| Formula | Theory | Remark | Estimated band gap energy by the Tauc method [eV] |
|---|---|---|---|
| non-crystalline Si22.7Ca14.9Y6.1O29.8N26.5 | ML-r2SCAN with HSE06's shift | a learned potential made the glass; this method failed a lab check | 4.51 |
| non-crystalline titanium lanthanum silicon oxide (Ti0.42La0.41Si0.17O1.795) | ML-r2SCAN with HSE06's shift | a learned potential made the glass; this method failed a lab check | 4.51 |
| amorphous Mg51Al49 oxide | ML-r2SCAN with HSE06's shift | a learned potential made the glass; this method failed a lab check | 4.76 |
| a-Si-Hf-Ga-O (cation ratio Si:Hf:Ga = 63:26:11) | ML-r2SCAN with HSE06's shift | a learned potential made the glass; this method failed a lab check | 6.11 |
| non-crystalline Ti-Al-O (cation ratio Ti:Al = 86:14) | ML-r2SCAN with HSE06's shift | a learned potential made the glass; this method failed a lab check | 4.03 |
| amorphous Si60B35La5 oxynitride with 10% N | ML-r2SCAN with HSE06's shift | a learned potential made the glass; this method failed a lab check | 6.10 |
| non-crystalline silicon phosphorus tantalum oxide (Si0.42P0.31Ta0.27O2.29) | ML-r2SCAN with HSE06's shift | a learned potential made the glass; this method failed a lab check | 5.09 |
| non-crystalline calcium phosphorus sodium oxide (Ca0.63P0.19Na0.18O1.195) | ML-r2SCAN with HSE06's shift | a learned potential made the glass; this method failed a lab check | 5.01 |